At the ML-DFT-r2SCAN level, rhombohedral Pb4GaSb3O13 (R3m, #160) shows a bulk modulus B0 of 148 GPa.
At the ML-r2SCAN+rVV10 level, orthorhombic BeBi4Sb2W2O18 (Pca21, #29) shows a bulk modulus B0 of 101 GPa.